## Pd$_2$PtGe in P4/mmm
ML-r2SCAN results
ΔH$_f$: -0.33 eV per atom

## ZnTiIrO$_6$ in P$\bar{3}$1c, at 300 K
ML-r2SCAN results
lattice thermal conductivity without isotope scattering: 3.8 W m⁻¹ K⁻¹

## Y$_5$Pd$_4$Pt in P4/mmm
ML-r2SCAN results
intraband plasma frequency: 5.89 eV

## hafnium(10$\bar{1}$0) deposited on Ag$_2$SiS$_3$(10$\bar{1}$)
ML-r2SCAN+rVV10 results
remark: this method failed a lab check
interface separation energy: 2.79 J m-2

## Y$_4$NiSe$_3$ in Pm$\bar{3}$m
ML-r2SCAN results
shear modulus: 42.7 GPa

## Zr6Ti2SiAg6Sn3P6 in R3m
ML-r2SCAN results
intraband plasma frequency: 2.32 eV

## Fm-3m Th(100) on Fm-3m CrN(100)
ML-r2SCAN+rVV10 results
remark: this method failed a lab check
interface separation energy: 2.55 J m-2

## Np$_2$Sc$_3$P$_{11}$S$_{33}$ in P$\bar{3}$1m
ML-r2SCAN+D4 results
average LTC at room temperature excluding isotope scattering, from r2SCAN Boltzmann transport calculations: 1.48 W m⁻¹ K⁻¹